Machine-learning estimates, not calculations

We ran estimated HSE06 on Mg on Si's site next to interstitial C in silicon and found that its binding energy (positive if they attract) (Fermi level at the conduction band's bottom) is 0.96 eV.
When a single Li interstitial paired with the Al monovacancy at nearest-neighbour distance in corundum (Al2O3) is calculated with ML-HSE06, the pair binding energy (v_Al(-3) + Li_i(+1) → v_Al–Li_i(-2)) is 2.92 eV.
When the nearest-neighbour configuration of W occupying one Hf site and Si substituting for Hf in HfO2 (Pca21) is calculated with surrogate HSE06, the binding energy with the Fermi level at mid-gap is 0.7 eV.
When a complex of C substituting for O and an interstitial Mn atom at nearest-neighbour separation in rutile TiO2 (P42/mnm) is calculated with ML-estimated HSE06, the binding energy (positive if they attract) (C_O(0) + Mn_i(+1) → C_O–Mn_i(+1)) is 1.28 eV.
When Re occupying one Zr site and interstitial Cu side by side in zircon (ZrSiO4) is calculated with surrogate HSE06, the binding energy, neutral complex from neutral partners is 1.68 eV.
When a single Y atom replacing Zr next to substitutional Na on the Zr site in monoclinic ZrO2 (P21/c) is calculated with estimated HSE06, the energy released by the reaction Na_Zr(-1) + Y_Zr(-1) → Na_Zr–Y_Zr(-2) is 0.18 eV.
When carbon replacing an arsenic atom next to carbon replacing a gallium atom in In0.5Ga0.5As, with In and Ga in alternate (001) planes (the real alloy is mostly random) is calculated with estimated HSE06, the binding energy (positive if they attract) (Fermi level at mid-gap) is 0.33 eV.
When the nearest-neighbour configuration of interstitial Cr and a single Ge vacancy in diamond-cubic Ge (Fd-3m) is calculated with surrogate HSE06, the binding energy evaluated at the conduction band's bottom is 2.5 eV.
When Ti substituting for Ga and one W atom in place of a host Ga atom side by side in zinc-blende GaAs is calculated with ML-predicted HSE06, the binding energy (positive if they attract) (Ti_Ga(+1) + W_Ga(+1) → Ti_Ga–W_Ga(+2)) is -0.07 eV.
We ran surrogate HSE06 on Sr on the In sublattice paired with a single B atom replacing In at nearest-neighbour distance in zinc-blende InP (F-43m) and found that its complex binding energy, B_In(0) + Sr_In(+1) → B_In–Sr_In(+1) is 0.51 eV.
When the Li_C-N_C pair in diamond (C) is calculated with ML-estimated HSE06, the charge-conserving binding energy for Li_C(0) + N_C(+1) → Li_C–N_C(+1) is 3.06 eV.
We ran ML-predicted HSE06 on the Nb_Ga-Cl_i pair in hexagonal GaN and found that its binding energy (positive if they attract) (Nb_Ga(+1) + Cl_i(+1) → Nb_Ga–Cl_i(+2)) is 0.28 eV.
We ran ML-HSE06 on C on Si's site next to Sc on Ge's site in SiGe, ordered as zinc blende (the real alloy is random) and found that its binding energy (positive if they attract) (C_Si(0) + Sc_Ge(-1) → C_Si–Sc_Ge(-1)) is 0.67 eV.
We ran ML-predicted HSE06 on the Ga-on-La substitution paired with a single La vacancy at nearest-neighbour distance in hexagonal La2O3 (P-3m1) and found that its binding energy associated with Ga_La(0) + v_La(-1) → Ga_La–v_La(-1) is 0.46 eV.
When a Li_Hf substitution paired with a vacant zirconium site in Hf0.5Zr0.5O2 in hafnia's polar orthorhombic form, with Hf and Zr in alternate (001) planes is calculated with ML-HSE06, the binding energy (positive if they attract) (Fermi level at mid-gap) is -1.28 eV.
When a complex of Co at an interstitial site and the Mg_Al substitutional defect at nearest-neighbour separation in wurtzite AlN is calculated with surrogate HSE06, the binding energy (positive if they attract) (between neutral defects) is 4.78 eV.
When Be on Si's site next to Ge on Si's site in α-quartz SiO2 is calculated with ML-estimated HSE06, the binding energy, neutral complex from neutral partners is 0.27 eV.
When a Fe_Zn substitution next to magnesium in place of one zinc atom in cubic ZnS is calculated with ML-HSE06, the charge-conserving binding energy for Fe_Zn(0) + Mg_Zn(0) → Fe_Zn–Mg_Zn(0) is 0.1 eV.
When a complex of one Si atom in an interstitial position and As on the Si sublattice at nearest-neighbour separation in 4H-SiC is calculated with ML-predicted HSE06, the stabilization energy of the pair in As_Si(+1) + Si_i(+2) → As_Si–Si_i(+3) is -1.23 eV.
We ran estimated HSE06 on Ta at a Ga site beside Cl substituting for O in monoclinic Ga2O3 and found that its E_B (neutral) is -0.04 eV.
When Te substituting for O with Ca occupying one Sn site as its nearest neighbour in rutile SnO2 is calculated with ML-estimated HSE06, the binding energy (attraction positive) for Ca_Sn(0) + Te_O(+2) → Ca_Sn–Te_O(+2) is 3.96 eV.
We ran ML-estimated HSE06 on Br substituting for P next to a Cd_Ga substitution in zinc-blende GaP and found that its binding energy for Br_P(0) + Cd_Ga(-1) → Br_P–Cd_Ga(-1) is 0.36 eV.
When a nearest-neighbor pair of a H atom at an interstitial site and W on the Ge site in α-quartz GeO2 (P3121) is calculated with ML-predicted HSE06, the complex binding energy for total charge -1 is 0.97 eV.
When substitutional K on the Zn site immediately neighbouring the Fe_i defect in wurtzite ZnO is calculated with ML-HSE06, the reaction energy gain for K_Zn(-1) + Fe_i(+2) → K_Zn–Fe_i(+1) is 1.41 eV.